## orthorhombic CsGaI4(0 0 1) surface (Pnma, No. 62)
ML-DFT (r2SCAN) results
surface formation energy: 0.1 J m-2